ML estimates for possibly hypothetical materials

With ML-r²SCAN, we obtain for Lu$_{6}$Zn$_{2}$AgBi$_{2}$BS$_{16}$ (space group Pmm2) a magnitude of the hydrostatic piezoelectric coefficient d$_{h}$ of 4.10 pC/N. With ML-HSE06+D3, we obtain for GeAs2S4 (space group R-3m) a bandgap calculated with spin–orbit coupling (SOC) of 1.03 eV.